Estimated by a model fitted to DFT

Q: What does ML-HSE06 give for an yttrium atom occupying an aluminum site beside a Na_La substitution in rhombohedral LaAlO3 (R-3c)?
A: The complex binding energy for total charge +1 is 0.9 eV.

Task: estimate the ML-predicted HSE result for vanadium (V, which isn't a vacancy) on Si's site next to vanadium (V, which isn't a vacancy) on Si's site in 4H-SiC (P63mc).
Answer: binding energy (positive if they attract) (vanadium_Si(+1) + vanadium_Si(+1) → vanadium_Si–vanadium_Si(+2)) -0.3 eV